Estimates, from a fitted model

Columns: ML-estimated Debye temperature [K]; ML-estimated highest zone-center phonon frequency [cm⁻¹]; ML-estimated bulk modulus [GPa]; ML-estimated melting point [K]
lanthanum iron silicide (LaFe₇Si₃) = 431 392 130 1600
intermetallic Cd₂Pb = 125 92.8 42 470
SeFeB₄ = 648 928 150 1700
intermetallic LuTlIn = 160 144 65 1200
NiSiF₆ = 493 744 40 990
O₄PdSr₂ = 411 597 120 1700
sodium cobalt silicide (Na₂Co₃Si₃) = 407 479 74 1300
Si₃NiMo₃ (space group Cmcm) = 546 488 230 2000